Surrogate-model predictions

Hf (0001) (P63/mmc)/ZrRu (111) (Pm-3m) interface by estimated r²SCAN+rVV10 -> interface separation energy 4.74 J/m²
BiTi8O7 (010) (Cmmm)/Ti (0001) (P63/mmc) interface by estimated r²SCAN+rVV10 -> interface separation energy 3.3 J/m²
Ca3Ti2O7 (100) (Cmc21)/HfSe3 (101) (P21/m) interface by estimated r²SCAN+rVV10 -> interface separation energy 0.48 J/m²
Cr3C2 (001) (Pnma)/MgSe (100) (Fm-3m) interface by estimated r²SCAN+rVV10 (remark: this method failed a lab check: work of separation) -> interface separation energy 1.68 J/m²
I4/mmm WSi2(001) on Pm-3m LaPb3(110) by estimated r²SCAN+rVV10 -> interface separation energy 1.93 J/m²
ZrRu (100) (Pm-3m)/Ir3Si (001) (I4/mcm) interface by estimated r²SCAN+rVV10 -> interface separation energy 5.51 J/m²
Ag (100) (Fm-3m)/LaPb3 (110) (Pm-3m) interface by estimated r²SCAN+rVV10 -> interface separation energy 1.44 J/m²
ZnGeP2 (101) (I-42d)/Gd3NbO7 (111) (Cmcm) interface by estimated r²SCAN+rVV10 -> interface separation energy 1.16 J/m²